ML-r2SCAN+rVV10 with HSE06 band edges predicts that rhombohedral InF3(0001) contacted by trigonal Sb2Te(0001) (remark: this method failed a lab check) has an electron barrier of 1.0 eV.
ML-r2SCAN+rVV10 predicts that H14C13N4O5 [Cm] has a hole mass of 7 m_e.